Estimates for ideal, clean interfaces

Within ML-predicted r2SCAN+rVV10, P4/mbm Mo3B2(201) on Fm-3m LaS(100) is found to have a work of separation of 1.9 J/m².

Within ML-predicted r2SCAN+rVV10, NiAs-type RhTe(10-10) deposited on hexagonal Ta<sub>4</sub>AlC<sub>3</sub>(0001) is found to have a work of separation of 3.24 J/m².

α2-Ti<sub>3</sub>Al(10-10) deposited on hexagonal Ni<sub>3</sub>N(11-21) was studied in ML-predicted r2SCAN+rVV10, where its work of separation equals 5.22 J/m².

P-3m1 Sc2C(01-11) on I4/mcm Ni2B(101) was studied in ML-predicted r2SCAN+rVV10, where its work of separation equals 3.71 J/m².

MAX-phase V<sub>2</sub>GaC(0001) deposited on orthorhombic V<sub>6</sub>Si<sub>5</sub>(010) was studied in ML-predicted r2SCAN+rVV10, where its work of separation equals 5.15 J/m².

Within ML-predicted r2SCAN+rVV10, Imm2 Cu2GeTe3(101) on Fm-3m Ni(111) is found to have a work of separation of 2.06 J/m².

P21/m PbTi3O7(001) on R-3m RbNdO2(0001) was studied in ML-predicted r2SCAN+rVV10, where its work of separation equals 1 J/m².

cation-ordered rock-salt Li<sub>3</sub>NbO<sub>4</sub>(110) deposited on cubic CdS(110) was studied in ML-predicted r2SCAN+rVV10, where its work of separation equals 0.57 J/m².

bcc Li(100) deposited on hexagonal SrPd<sub>5</sub>(11-21) was studied in ML-predicted r2SCAN+rVV10, where its work of separation equals 2.39 J/m².

1T-PtTe<sub>2</sub>(0001) deposited on cubic AlAs(111)B was studied in ML-predicted r2SCAN+rVV10 (remark: this method failed a lab check: work of separation), where its work of separation equals 0.66 J/m².

hexagonal GaN(10-10) deposited on monoclinic ScNbO<sub>4</sub>(010) was studied in ML-predicted r2SCAN+rVV10, where its work of separation equals 1.78 J/m².

Within ML-predicted r2SCAN+rVV10, monoclinic Ta<sub>2</sub>Te<sub>3</sub>(20-1) deposited on antifluorite Rh<sub>2</sub>P(111) is found to have a work of separation of 1 J/m².